# Neural-network predictions for possibly hypothetical materials

AgMg(110) on TiAl-terminated Ti3AlN(001) by ML-r2SCAN+rVV10 (remark: this method failed a lab check) => work of separation 2.18 J/m²
Hf2Ga3 on GaP(001) by ML-r²SCAN => interface energy 0.69 J/m²
Cs2BaSiO4 (space group P213), Cs migration by the vacancy mechanism, charge: 2, path: the easiest by ML-HSE06 on a learned potential's paths => migration barrier 0.42 eV
tetragonal Pd2TcZr3 (space group P4/mmm), (100) slab by ML-r²SCAN => surface energy 2.01 J/m²
monoclinic CoTl2F6 (space group P2/m) by ML-HSEsol => static dielectric constant 13.4
triclinic In2ZnMgLa2S8 (space group P1) by ML-r²SCAN => static dielectric constant 16.4
CdS0.0625Te0.9375/Hg0.1875Cd0.125Mg0.6875Se on InAs0.3125P0.6875(110) by ML-HSE06+SOC (remark: this method failed a lab check) => hole barrier from the first layer into the second 1.50 eV
BaLa2NiF11 (space group Cm) by ML-r2SCAN+U => mean electron effective mass 14.8 electron masses
monoclinic AlBe2Si3O5N3 (space group Pm) by ML-HSE06 => predicted band gap 6.41 eV
orthorhombic Mg2PbO4 (space group Pbam) by ML-r²SCAN => bulk modulus 139 GPa
Rb2Ba2UO6 (space group C2/m), (310) surface by ML-r²SCAN => surface energy 0.47 J/m²
tetragonal RhLaO2 (space group P4/nmm) by ML-r2SCAN+rVV10 => plasma frequency 2.82 eV
rhombohedral Bi3Tl4Pu4Rb6O23 (space group R32) by ML-r2SCAN+U => predicted band gap 0.83 eV
BaAu2P4(001)/CrI3(0001) interface by ML-r2SCAN+rVV10 with HSE06 band edges => valence offset (film less substrate) 0.65 eV
Cu-doped Au at 900 K by ML-r²SCAN => free energy of segregation to grain boundaries -0.16 eV
monoclinic NpCu2Na2S4 (space group C2/m), (001) slab by ML-r2SCAN+D4 => ionization potential 2.86 eV
cubic W (space group Pm-3n), dilute limit of Nb doping by ML-r²SCAN => heat of solution from its element 0.05 eV
orthorhombic ZnMgO2 (space group Pmc21), (010) slab, from the bulk band edges by ML-r²SCAN => ionization potential 6.70 eV
Ru3Sr on amorphous HfO2 by ML-r²SCAN (remark: a learned potential made the glass) => unrelaxed work of separation 2.32 J/m²
orthorhombic RuSr2O5 (space group Pnma), (101) slab by ML-r²SCAN => surface energy 0.61 J/m²
Sn3S2Br2 (space group C2/m) by ML-HSE06 => predicted band gap 1.44 eV
orthorhombic Co10Fe4Zn4MnSc (space group Imm2) by ML-r²SCAN => formation energy -0.11 eV per atom
Sb(01-12)/single-layer phosphorene by ML-r2SCAN+rVV10 with HSE06 band edges (remark: this method failed a lab check) => electron barrier 0.50 eV
hexagonal NiYCaF7 (space group P63mc) by ML-r2SCAN+U+rVV10 => hole mass 24.2 m_e
cubic Ag4NiPa (space group F-43m) by ML-r²SCAN => shear modulus 37.7 GPa
bilayer lutetium by ML-r2SCAN+rVV10 (remark: this method failed a lab check) => work of separation 0.368 J/m²
PtTe2/single-layer WSi2N4 by ML-r2SCAN+rVV10 with HSE06 band edges (remark: this method failed a lab check) => electron barrier 1.36 eV
ErS contact on AlGaN2(10-10) by ML-r²SCAN => interface energy 0.30 J/m²
rhombohedral CaPdB2O6 (space group R-3) by ML-r²SCAN (remark: without LO-TO splitting) => highest zone-center phonon frequency 1263 cm⁻¹
monolayer h-BN on Y(0001) by ML-r2SCAN+rVV10 => unrelaxed work of separation 1.12 J/m²
TaB2(0001)/ZnAl2S4(110) by ML-r2SCAN+rVV10 with HSE06 band edges (remark: this method failed a lab check) => electron barrier 1.02 eV
monoclinic Pd8Fe3 (space group C2/m) by ML-r2SCAN+rVV10 => predicted band gap 0.00 eV